Estimates, from a fitted model

# ML-estimated out-of-plane lattice constant [ångströms]; ML-estimated Debye temperature [K]
tetragonal CdCa2Br2O2 (I4/mmm) 18.19 270
R32 LaAl3B4O12 7.86 673
P4/nmm Nd3Co29In4B10 8.06 416
P4/mbm Dy26Si9Ru8 6.58 235
rhombohedral RhPtO2 (R-3m) 18.13 347
tetragonal PdGd2SrO5 (P4/mbm) 5.79 375
rhombohedral Ho2Ga2CaO7 (R32) 11.82 439
hexagonal LuKF4 (P-6) 6.58 304